- ThNi$_3$Si$_2$ [C2/m]: ML-r²SCAN imaginary part of the interband dielectric function at 3 eV 12
- AcSeCl [P4/nmm]: ML-r2SCAN and r2SCAN+rVV10 highest longitudinal-optic (LO) polar mode frequency 244 cm⁻¹